A fitted model's guesses

crystal; symmetry; system; method; ionization potential (IP) [eV]
Tl2MnSnS4; I-42m; (110)-oriented surface; ML-r2SCAN meta-GGA; 4.72